Estimated by a model fitted to DFT

Q: What does ML-estimated HSE06 give for the 1NN complex of a single Sn atom replacing In with Mo on the In sublattice in zinc-blende InP (F-43m) (remark: shallow levels aren't counted)?
A: The ε(+1/0) referenced to the valence band edge is 1.08 eV.

Q: What does ML-predicted HSE06 give for a nearest-neighbor pair of a Fe_i interstitial and a copper atom occupying a hafnium site in monoclinic HfO2 (P21/c) (remark: shallow levels aren't counted)?
A: The distance of the 0/-1 level below the conduction band is 2.85 eV.

Q: What does surrogate HSE06 give for the Nb_Ga-F_i pair in beta-Ga2O3 (C2/m) (remark: shallow levels aren't counted)?
A: The +1/0 level, VBM-referenced is 3.22 eV.

Task: estimate the estimated HSE06 result for the B_Si-Sc_Si complex in α-quartz SiO2 (remark: shallow levels aren't counted).
Answer: ε(-1/-2) above the valence band maximum 3.65 eV

Q: What does ML-estimated HSE06 give for W in place of one Zr atom beside N substituting for O in monoclinic ZrO2 (remark: shallow levels aren't counted)?
A: The E_C − ε(+6/+4) is 4.12 eV.

Task: estimate the ML-estimated HSE06 result for a complex of Ga on the N sublattice and Cd occupying one Si site at nearest-neighbour separation in β-Si3N4.
Answer: binding energy for all-neutral constituents 4.48 eV

Task: estimate the ML-estimated HSE06 result for Li at a site normally held by Al immediately neighbouring the W_Al substitutional defect in w-AlN.
Answer: binding energy at E_F = mid-gap 1.95 eV

Task: estimate the estimated HSE06 result for Be on W's site next to Re on W's site in 2H-WS2 (P63/mmc) (remark: shallow levels aren't counted).
Answer: energy of the 0/-1 transition below the conduction band bottom 1.35 eV

Task: estimate the ML-estimated HSE06 result for a complex of a phosphorus atom occupying a silicon site and a Fe_i interstitial in zinc-blende SiGe (F-43m) (an ordered alloy).
Answer: complex binding energy for total charge +2 -0.32 eV

Q: What does ML-HSE06 give for a complex of a B_Al substitution and a Ge_Al substitution in sapphire (Al2O3)?
A: The complex binding energy, B_Al(0) + Ge_Al(+1) → B_Al–Ge_Al(+1) is 0.38 eV.

Q: What does surrogate HSE06 give for a complex of niobium on the indium site and yttrium on the indium site in CuAu-I ordered InGaAs2 (P-4m2) (an ordered alloy) (remark: shallow levels aren't counted)?
A: The charge transition level (+2/0) below the conduction band minimum is 0.35 eV.

Task: estimate the surrogate r2SCAN result for Fe on interstitial sites, q = +3 in GaAs (zinc-blende).
Answer: long-range migration barrier 0.84 eV

Q: What does estimated HSE06 give for the Zn_Ge-O_i complex in germanium?
A: The binding energy (Fermi level at the valence band's top) is 0.21 eV.

Q: What does ML-estimated HSE06 give for the F_S-Cu_i complex in molybdenite (MoS2) (P63/mmc)?
A: The fixed-charge binding energy for F_S(0) + Cu_i(+1) → F_S–Cu_i(+1) is 0.18 eV.

Q: What does ML-predicted HSE06 give for interstitially diffusing Mo in charge state +2 in BAs (F-43m) (zinc-blende)?
A: The migration enthalpy is 2.36 eV.

Q: What does estimated HSE06 give for Ta substituting for Si directly beside one B atom in place of a host Si atom in 4H-SiC (P63mc)?
A: The binding energy for all-neutral constituents is 2.72 eV.